- amorphous Al53Si26Y21 oxide: ML-HSE06 (remark: a learned potential made the glass) estimated gap with tail states 5.5 eV
- Sb0.2Te0.22Se0.48S0.1 glass: ML-HSE06 (remark: a learned potential made the glass) estimated gap without tail states 1.4 eV
- Mg0.36Al0.29Ta0.21Si0.14O1.6 glass: ML-r2SCAN (remark: a learned potential made the glass) estimated gap with tail states 4.1 eV
- Ga0.08As0.26Te0.66 glass: ML-r²SCAN+D3 (remark: a learned potential made the glass) estimated gap without tail states 1.0 eV
- amorphous Al41Sb30Y29 oxide: ML-r2SCAN (remark: a learned potential made the glass) estimated gap with tail states 3.5 eV
- Si0.87Mg0.13O1.87 glass: ML-r2SCAN (remark: a learned potential made the glass) estimated gap with tail states 4.7 eV
- Y0.49Si0.38Ti0.13O1.755 glass: ML-HSE06 (remark: a learned potential made the glass) estimated gap with tail states 4.7 eV
- Sc0.56Si0.44O1.72 glass: ML-r2SCAN (remark: a learned potential made the glass) estimated gap with tail states 4.3 eV
- Si0.16As0.37Te0.18Se0.29 glass: ML-HSE06 (remark: a learned potential made the glass) estimated gap without tail states 2.0 eV
- aluminum silicon oxynitride glass (Si/(Al+Si) = 0.49, N/(N+O) = 0.35): ML-r2SCAN (remark: a learned potential made the glass) estimated gap with tail states 3.4 eV
- silicon aluminum oxynitride glass (Al/(Si+Al) = 0.36, N/(N+O) = 0.38): ML-r2SCAN (remark: a learned potential made the glass) estimated gap with tail states 3.6 eV
- Ge0.23Si0.14Se0.63 glass: ML-r²SCAN+D3 (remark: a learned potential made the glass) estimated gap without tail states 1.8 eV